## Bi2 Ge2 Mg1 (0 1 -1) (P1)
ML-r2SCAN+rVV10 results
surface energy: 0.54 J/m2

## In0.43W0.21Sn0.21Mg0.15O1.85 glass
ML-r2SCAN with HSE06's shift results
remark: a learned potential made the glass; this method failed a lab check
predicted Tauc gap: 3.52 eV

## CaSc2O4 (Cmcm), Zr on Sc's site
ML-DD-RSH-CAM results
remark: further charges may be stable
transition level above valence band (+1/0): 5.52 eV

## As1 Cd1 O4 Rb1 (P2_1/m)
ML-DFT (r2SCAN) results
predicted band gap: 3.18 eV

## P6_3/mmc C(0001) contact to R-3m CuAlO2(01-12)
ML-r2SCAN+rVV10 with HSE06 band edges results
remark: this method failed a lab check
electron barrier: 2.03 eV

## C1 Cu12 Er6 O2 Rh6 (Amm2)
ML-DFT (r2SCAN) results
remark: 4f levels left out
predicted band gap: 0.00 eV

## In6 Mo1 Sr1 (Cmmm)
ML-DFT (r2SCAN) results
predicted band gap: 0.00 eV

## Pd(111) bonded to Nb2O5(110) (B-type pentoxide structure)
ML-r2SCAN+rVV10 with HSE06 band edges results
electron barrier: 1.68 eV

## Cu4 Ni1 O5 (I2_12_12_1)
ML-r2SCAN+rVV10 results
shear modulus: 41.0 GPa

## Ba2 Si1 (P4_32_12), Cu substitutional on Si
an ML model of the study of a defect (r2SCAN, against HSE06's band edges) results
remark: further charges may be stable
defect's formation energy in mid-gap, under the growth that favours it: 0.93 eV

## Nb2CoRh (Pmc21)
ML-DFT (r2SCAN) results
predicted band gap: 0.00 eV

## Ag2 Ba1 Fe2 In2 Se7 (P2_1/c)
ML-r2SCAN and PBEsol+U results
static permittivity: 16.4